Surrogate-model predictions

ML-predicted HSE06 predicts that Ti substituting for Hf and the Ta_Hf substitutional defect side by side in polar orthorhombic HfO2 (remark: shallow levels aren't counted) has a ε(+1/0) referenced to the valence band edge of 3.56 eV.
ML-estimated HSE06 gives an extra Be atom between lattice sites directly beside a vacant O site in monoclinic ZrO2 (P21/c) (remark: shallow levels aren't counted) a transition level above valence band (+2/0) of 4.4 eV.
ML-estimated HSE06 gives a complex of substitutional lithium on the germanium sublattice and tin at a germanium site in diamond-cubic Ge (Fd-3m) (remark: shallow levels aren't counted) a ε(-1/-3) − E_V of 0.69 eV.
estimated HSE06 gives the F_N-H_i complex in zinc-blende BN (remark: shallow levels aren't counted) a location of ε(+1/0) above the valence band edge of 4.67 eV.
estimated HSE06 gives Mg on Hf's site next to Ti on Hf's site in hafnon, HfSiO4 (remark: shallow levels aren't counted) a position of the -1/-2 level above the VBM of 1.04 eV.
ML-HSE06 predicts that a nearest-neighbor pair of an extra, interstitial Hf atom and a Cu interstitial in Hf0.5Zr0.5O2 in hafnia's polar orthorhombic form, with Hf and Zr in alternate (001) planes (remark: shallow levels aren't counted) has a ε(+3/+1) − E_V of 4.24 eV.
surrogate HSE06 predicts that Ca on Si's site next to interstitial N in α-quartz SiO2 (remark: shallow levels aren't counted) has a ε(+3/+2) − E_V of 0.26 eV.
surrogate HSE06 predicts that a C atom occupying a W site next to interstitial O in 2H-WSe2 (remark: shallow levels aren't counted) has a ε(-1/-2) − E_V of 1.08 eV.
ML-estimated HSE06 predicts that a complex of one K atom in place of a host Mo atom and substitutional C on the S site at nearest-neighbour separation in bulk 2H-MoS2 (remark: shallow levels aren't counted) has a position of the 0/-1 level above the VBM of 0.57 eV.
ML-estimated HSE06 predicts that the nearest-neighbour pair of In occupying one Al site and a single Re atom replacing Al in wurtzite AlN (remark: shallow levels aren't counted) has a 0/-1 level relative to the VBM of 4.53 eV.
ML-estimated HSE06 gives a complex of an extra N atom between lattice sites and Al on the Mg sublattice at nearest-neighbour separation in rock-salt MgO (remark: shallow levels aren't counted) a ε(+3/+2) above the valence band maximum of 0.68 eV.
surrogate HSE06 gives the Cl_C substitutional defect and the Cl_C substitutional defect side by side in 4H-SiC (P63mc) (remark: shallow levels aren't counted) a transition level above valence band (-1/-2) of 3.11 eV.
ML-HSE06 gives the nearest-neighbour configuration of Ta substituting for Ce and N occupying one O site in fluorite CeO2 (remark: shallow levels aren't counted) a transition level for 0/-1 relative to the VBM of 3.41 eV.
ML-predicted HSE06 gives a N_C substitution beside substitutional In on the C sublattice in C (Fd-3m) (remark: shallow levels aren't counted) a thermodynamic 0/-1 level above the valence band of 4.72 eV.
ML-HSE06 predicts that magnesium at a gallium site beside substitutional barium on the gallium sublattice in beta-Ga2O3 (remark: shallow levels aren't counted) has a thermodynamic -1/-2 level above the valence band of 1.86 eV.
surrogate HSE06 gives Hf on Ga's site next to interstitial Co in wurtzite GaN (remark: shallow levels aren't counted) a transition level above valence band (+2/+1) of 3.08 eV.